Estimated by a model fitted to DFT

rhombohedral KSmS2(0001) deposited on rhombohedral Ga2O3(0001) by ML-r2SCAN+rVV10 -> work of interfacial separation 0.62 J m-2
cubic ScB12(111) deposited on α-Ga(001) by ML-r2SCAN+rVV10 -> work of interfacial separation 2.44 J m-2
rhombohedral Pt3Te4(0001) deposited on cubic Ba3SnO(111) by ML-r2SCAN+rVV10 -> work of interfacial separation 1.35 J m-2
hexagonal Ti2AlC(0001) deposited on orthorhombic La2TiO5(100) by ML-r2SCAN+rVV10 (remark: this method failed a lab check: work of separation) -> work of interfacial separation 2.52 J m-2
tetragonal AgAlSe2(101) deposited on trigonal SrSb2O6(11-20) by ML-r2SCAN+rVV10 -> work of interfacial separation 1.34 J m-2
fluorite ThO2(110) deposited on cubic NbRuSb(110) by ML-r2SCAN+rVV10 -> work of interfacial separation 1.38 J m-2
HfO2(010) [Pbca] deposited on cubic GaP(110) by ML-r2SCAN+rVV10 -> work of interfacial separation 1.39 J m-2
Ruddlesden-Popper Ba2ZrS4(001) deposited on tetragonal Ca2ZnN2(001) by ML-r2SCAN+rVV10 -> work of interfacial separation 0.62 J m-2
tetragonal Zr3Si(100) deposited on tetragonal Sr3Ti2O7(001) by ML-r2SCAN+rVV10 (remark: this method failed a lab check: work of separation) -> work of interfacial separation 2.09 J m-2
tetragonal SrS2(112) deposited on rhombohedral NaInSe2(10-14) by ML-r2SCAN+rVV10 -> work of interfacial separation 0.61 J m-2
L12 ThRh3(110) deposited on orthorhombic InS(101) by ML-r2SCAN+rVV10 (remark: this method failed a lab check: work of separation) -> work of interfacial separation 2.39 J m-2
CaCu5-type ThIr5(11-21) deposited on fcc Au(110) by ML-r2SCAN+rVV10 -> work of interfacial separation 3.27 J m-2
P4/mbm YB4(100) on R-3m Sb2Te2Se(0001) by ML-r2SCAN+rVV10 (remark: this method failed a lab check: work of separation) -> work of interfacial separation 1.52 J m-2
cubic TmAu(111) deposited on α2-Ti3Al(0001) by ML-r2SCAN+rVV10 -> work of interfacial separation 2.87 J m-2
rocksaline MgMoN2(10-10) deposited on rhombohedral InF3(01-12) by ML-r2SCAN+rVV10 -> work of interfacial separation 1.67 J m-2
cubic TiN(100) deposited on tetragonal TlInSe2(211) by ML-r2SCAN+rVV10 (remark: this method failed a lab check: work of separation) -> work of interfacial separation 0.69 J m-2